Machine-learning estimates, not calculations

| crystal | method | remark | work of separation [J/m²] |
|---|---|---|---|
| LaMg<sub>2</sub>(110)/RbMnF<sub>3</sub>(100) interface | ML-r²SCAN+rVV10 | this method failed a lab check: work of separation | 1.99 |
| P-6m2 WN(0001) on P-6m2 WC(10-11) | ML-r²SCAN+rVV10 | - | 6.11 |
| Pd(100)/Ni<sub>3</sub>Si(110) interface | ML-r²SCAN+rVV10 | - | 4.19 |
| CaTiO<sub>3</sub>(010)/Ag<sub>2</sub>O<sub>3</sub>(010) interface | ML-r²SCAN+rVV10 | - | 1.93 |
| CoSi<sub>2</sub>(111)/Cu<sub>3</sub>PSe<sub>4</sub>(010) interface | ML-r²SCAN+rVV10 | this method failed a lab check: work of separation | 1.41 |
| HfH<sub>2</sub>(112)/Cu(111) interface | ML-r²SCAN+rVV10 | - | 2.4 |
| Pm-3n Nb3Sn(110) on Fd-3m Gd2Sn2O7(110) | ML-r²SCAN+rVV10 | this method failed a lab check: work of separation | 2.78 |
| CuAu<sub>3</sub>(100)/LuMg(100) interface | ML-r²SCAN+rVV10 | - | 4.17 |